Estimated by a model fitted to DFT

Crystal; Space group; Case; Functional; E_bind for neutral pair from neutral constituents (positive if bound) [eV]
diamond cubic Si; Fd-3m; complex formed by the Si self-interstitial and a Be interstitial defect; ML-estimated hybrid DFT (HSE06); 2.11